Estimates for ideal, clean interfaces

| compound | method | remark | work of separation [J/m2] |
|---|---|---|---|
| hcp Lu(10-10)/α-SrBr2(110) | estimated r²SCAN+rVV10 | this method failed a lab check: work of separation | 0.82 |
| NaCl-type ThGe(100)/cubic LaS(100) | estimated r²SCAN+rVV10 | - | 2.04 |
| Imma Zn2SnO4(100) [spinel (110)] on Fm-3m PbSe(110) | estimated r²SCAN+rVV10 | - | 1.22 |
| Cmcm LaRh(001) on Cmcm ZrSi2(021) | estimated r²SCAN+rVV10 | - | 2.7 |
| Pnma InSbS3(001) on R-3 ZnPdF6(01-12) | estimated r²SCAN+rVV10 | - | 0.31 |
| β-Ta2N(0001)/cementite-type Cr3C(010) | estimated r²SCAN+rVV10 | - | 6.47 |
| P63/mmc Mg(10-11) on C2/m AlNbO4(110) | estimated r²SCAN+rVV10 | this method failed a lab check: work of separation | 1.38 |
| I4/mcm CoSn2(110) on P-1 HfZrO4(110) [baddeleyite (110)] | estimated r²SCAN+rVV10 | this method failed a lab check: work of separation | 0.91 |
| L12 Ni3Si(110)/tetragonal Zr3GeO8(001) | estimated r²SCAN+rVV10 | this method failed a lab check: work of separation | 2.04 |
| V(110)–ZrSi2(001) interface | estimated r²SCAN+rVV10 | this method has passed no lab check, and failed one on pairs that react | 3.86 |
| Fm-3m Pt(100) on Im-3m Ta(111) | estimated r²SCAN+rVV10 | - | 6.84 |
| monoclinic Pd7Se2(001)/tetragonal ZnGeAs2(100) | estimated r²SCAN+rVV10 | this method failed a lab check: work of separation | 2.33 |
| delafossite PtCoO2(01-12)/rhombohedral RbNdS2(10-14) | estimated r²SCAN+rVV10 | this method failed a lab check: work of separation | 0.89 |
| tetragonal CoPt(001)/tetragonal W2B(001) | estimated r²SCAN+rVV10 | - | 6.24 |
| rhombohedral Bi(01-12)/cubic MnS(100) | estimated r²SCAN+rVV10 | this method failed a lab check: work of separation | 0.45 |
| α-CdP2(100)/cubic TlBr(110) | estimated r²SCAN+rVV10 | - | 0.6 |
| Al(111)–Al-terminated V2AlC(0001) interface | estimated r²SCAN+rVV10 | this method has passed no lab check, and failed one on pairs that react | 2.26 |
| I4/mmm WSi2(001) on Pa-3 CuS2(110) | estimated r²SCAN+rVV10 | - | 1.84 |
| monoclinic NbSe3(001)/cubic Ge(110) | estimated r²SCAN+rVV10 | this method failed a lab check: work of separation | 1.08 |
| tetragonal Ti5Te4(100)/hexagonal NiSb(10-10) | estimated r²SCAN+rVV10 | - | 1.04 |
| cubic ZrO2(110)/cubic CsH(110) | estimated r²SCAN+rVV10 | - | 1.26 |
| cubic TiRu(111)/MoSi2-type OsAl2(001) | estimated r²SCAN+rVV10 | this method failed a lab check: work of separation | 4.15 |
| cubic YB12(110)/cubic YbHg(100) | estimated r²SCAN+rVV10 | - | 3.19 |
| X1-La2SiO5(100)/cubic Cs2PbCl6(100) | estimated r²SCAN+rVV10 | - | 0.36 |